Surrogate-model predictions

{"formula": "alpha-aluminum oxide", "case": "barium substitutional on aluminum paired with an oxygen monovacancy (BaAl–VO)", "xc": "surrogate HSE06", "binding energy Eb for Fermi energy at mid-gap (positive means attraction) [eV]": 3.21}
{"formula": "monoclinic HfO2", "sg": "P21/c", "case": "Lu on Hf's site next to Mg on Hf's site", "xc": "ML-predicted HSE06", "binding energy Eb for Fermi energy at the conduction band edge (positive means attraction) [eV]": -0.33}
{"formula": "wurtzite gallium(III) nitride", "sg": "P63mc", "case": "sulfur substitutional on nitrogen paired with a titanium substitutional on gallium (SN–TiGa)", "xc": "estimated HSE06", "binding energy Eb for Fermi energy at mid-gap (positive means attraction) [eV]": -0.55}
{"formula": "α-quartz GeO2", "sg": "P3121", "case": "As on Ge's site next to Y on Ge's site", "xc": "surrogate HSE06", "binding energy Eb for (As_Ge-Y_Ge)⁰ formed from As_Ge⁺¹ + Y_Ge⁻¹ (positive means attraction) [eV]": 1.2}